Cd3 Mg28 Te39 Zn8 [#166] by ML-r2SCAN and r2SCAN+rVV10 => high-frequency relative permittivity 6.8
In2 Ra3 S8 Zr1 [#38] by ML-r2SCAN and r2SCAN+rVV10 => high-frequency relative permittivity 5.8
Ga₂S₃ (gallium(III) sulfide) [#167] by ML-r2SCAN => high-frequency relative permittivity 9
Sr3MoO6 [Cmc21] by ML-r2SCAN => high-frequency relative permittivity 3.4
CF₂ (polytetrafluoroethylene) [#62] by ML-r2SCAN => ε_∞ (r2SCAN) 2.0
Rb2ScAlTe4O12 [C2] by ML-HSE06 => high-frequency relative permittivity 3.2
Y2ZnAs2Se [R-3m] by ML-HSE06 => high-frequency relative permittivity 10
V2W3Se14 [Pmmn] by ML-r2SCAN => ε_∞ (r2SCAN) 12
C₆H₂K₂N₂O₄ [#62] by ML-r2SCAN => ε_∞ (r2SCAN) 2.7
La2 Mn1 S5 Sr1 [#2] by ML-HSE06 => high-frequency relative permittivity 5.8
Hg1 O3 Pb1 Pd1 [#12] by ML-r2SCAN => high-frequency relative permittivity 7.5
Ca4Mg2V2As4O21 [Ima2] by ML-r2SCAN => ε_∞ (r2SCAN) 3.8
ReAlSi [P4/nmm] by ML-r2SCAN => high-frequency relative permittivity 17
Fe6Cu3Hg18As8O44 [I41/amd] by ML-HSE06 => high-frequency relative permittivity 5.0
Bi1 S4 Sc3 Te2 [#31] by ML-r2SCAN and r2SCAN+rVV10 => high-frequency relative permittivity 10
Pb5Mo3S14 [Cc] by ML-r2SCAN => high-frequency relative permittivity 9
SmZnAlO4 [P3] by ML-HSE06 => high-frequency relative permittivity 3.3
Gd2 O12 Sr3 W2 [#142] by ML-HSE06, on the structure from r2SCAN => high-frequency relative permittivity 4.0
Cl1 Eu1 O3 Se1 [#62] by ML-HSE06 => high-frequency relative permittivity 3.1
Rh₂(SO₄)₃ (rhodium sulfate) [#148] by ML-r2SCAN+U and HSE06 => high-frequency relative permittivity 3.5
B1 Gd3 O9 S1 [#173] by ML-r2SCAN and HSE06 => high-frequency relative permittivity 3.4
AcSc3Ga2Fe2O12 [P21/m] by ML-r2SCAN => high-frequency relative permittivity 4.9
KTmSBr2 [Cmcm] by ML-r2SCAN => ε_∞ (r2SCAN) 3.6
Al1 F8 Mg2 Na1 [#65] by ML-r2SCAN => high-frequency relative permittivity 1.9